{"formula": "orthorhombic BaCuLuS₃", "sg": "Cmcm, orthorhombic", "case": "Cu-on-Ba antisite (CuBa)", "xc": "ML-r²SCAN with HSE06 band edges", "remark": "further charges may be stable", "E(-1/0) - E_VBM [eV]": 0.1}
{"formula": "tetragonal Ca₂Cu₇Al", "sg": "P-4m2, tetragonal", "case": "Al_Ca–Ca_Al double antisite, charge: 0", "xc": "ML-DFT-r2SCAN", "site-exchange energy for two neighboring atoms [eV]": 1.4}
{"formula": "AlAs₀.₉₃₇₅P₀.₀₆₂₅–GaP heterointerface (substrate: Ge(110))", "xc": "ML-HSE06+SOC", "remark": "this method failed a lab check", "Ev(first layer) - Ev(second layer) [eV]": -0.3}
{"formula": "tetragonal Ca₃SnSe₄", "sg": "P4/mmm, tetragonal", "case": "neutral Se vacancy (VSe), Se-rich conditions", "xc": "ML-DFT-r2SCAN", "defect formation energy [eV]": 3.7}